Estimated by a model fitted to DFT

compound, symmetry, case, method, remark, result
wurtzite GaN, P63mc, hafnium substituting for gallium next to a V_N vacancy, surrogate HSE06, shallow levels aren't counted, +2/+1 ionization level above the VBM 2.14 eV
bulk 2H-WS2, -, Cl on S's site next to Ge on W's site, surrogate HSE06, shallow levels aren't counted, transition level above valence band (0/-1) 0.11 eV
4H-SiC, -, "extra, interstitial Cu atom next to an extra, interstitial Li atom", ML-estimated HSE06, shallow levels aren't counted, +2/0 charge-state transition energy above the VBM 2.03 eV
β-Si3N4, -, Nb_Si substitution beside Hf replacing a Si atom, surrogate HSE06, shallow levels aren't counted, transition level above valence band (-2/-3) 5.45 eV